Estimates for ideal, clean interfaces

compound, theory, remark, work of separation [J/m²]
YGe3(001) (Cmcm) on Co2MnGa(111) (Fm-3m), ML-predicted r2SCAN+rVV10, -, 3.6
Cu(100) (Fm-3m) on Pb(111) (Fm-3m), ML-predicted r2SCAN+rVV10, -, 2
ThRh3(111) (Pm-3m) on TaN(11-20) (P-6m2), ML-predicted r2SCAN+rVV10, -, 4.4
Pt(111) (Fm-3m) on SiO2(110) (I-42d), ML-predicted r2SCAN+rVV10, this method failed a lab check: work of separation, 1.5
TaC(100) (Fm-3m) on IrAs3(100) (Im-3), ML-predicted r2SCAN+rVV10, this method failed a lab check: work of separation, 1.1
FeNi3(111) (Pm-3m) on YZn(111) (Pm-3m), ML-predicted r2SCAN+rVV10, -, 3.3
TmTl(110) (Pm-3m) on LaGa2(10-11) (P6/mmm), ML-predicted r2SCAN+rVV10, -, 1.8
Cmce KO(111) on P3221 SiO2(10-10), ML-predicted r2SCAN+rVV10, -, 1
Pm-3m ScPd3(110) on P21/m NbSe3(001), ML-predicted r2SCAN+rVV10, -, 1.8
MnSe(100) (Fm-3m) on LaAlO3(01-12) (R-3c), ML-predicted r2SCAN+rVV10, -, 1.2
Ni2In3(0001) (P-3m1) on Zr3Al3C5(0001) (P63/mmc), ML-predicted r2SCAN+rVV10, -, 1.9
P63/mmc Ti2GaN(10-10) on Fm-3m LiBr(110), ML-predicted r2SCAN+rVV10, this method failed a lab check: work of separation, 0.4
Co2MnSi(111) (Fm-3m) on Rb2PtS2(011) (Immm), ML-predicted r2SCAN+rVV10, this method failed a lab check: work of separation, 1.1
Fe2B(101) (I4/mcm) on Ti2GaN(0001) (P63/mmc), ML-predicted r2SCAN+rVV10, -, 5.2
HgPo(110) (Fm-3m) on Sn(100) (I41/amd), ML-predicted r2SCAN+rVV10, -, 0.9
InTe(111) (Fm-3m) on Sr3GaN3(0001) (P63/m), ML-predicted r2SCAN+rVV10, this method failed a lab check: work of separation, 0.7